Estimates from a network trained on simulations for known or invented materials:

When Ca3AlP3 [P21/c] is calculated with ML-HSE06 with spin-orbit coupling where it matters, averaged at 300 K, over all directions, the average hole effective mass (HSE06) is 0.95 mₑ.

When K2InAlO4 [I-4] is calculated with ML-r2SCAN+rVV10, the effective hole mass is 4.0 mₑ.

We ran ML-r2SCAN+U+rVV10 on C8H16CrO12 [P-1] and found that its effective hole mass is 16.1 mₑ.

We ran ML-r2SCAN+U on K3NaTi4Tl8F24 [R3m] and found that its effective hole mass is 26.5 mₑ.

When BaLaAgSe2S [Cmcm] is calculated with ML-r2SCAN+rVV10, the effective hole mass is 1.04 mₑ.

We ran ML-r2SCAN+U on K2V3O8 [P-1] and found that its effective hole mass is 8.7 mₑ.

When ZnAl2SiN4 [Pmn21] is calculated with ML-HSE06 with spin-orbit coupling where it matters, averaged at 300 K, over all directions, the average hole effective mass (HSE06) is 1.45 mₑ.

When Li2Ni3SiO6 [C2/m] is calculated with ML-r2SCAN, the effective hole mass is 2.83 mₑ.

When Cs2Rb6Ag3Hg9Cl32 [P21/c] is calculated with ML-r2SCAN+rVV10, the effective hole mass is 6.2 mₑ.

When Sc2Zr2O7 [C2/m] is calculated with ML-r2SCAN, the effective hole mass is 2.74 mₑ.

When SrGaInO4 [P4/nbm] is calculated with ML-r2SCAN+rVV10, the effective hole mass is 2.37 mₑ.

We ran ML-r2SCAN on La2NiTiO6 [P21/c] and found that its effective hole mass is 3.5 mₑ.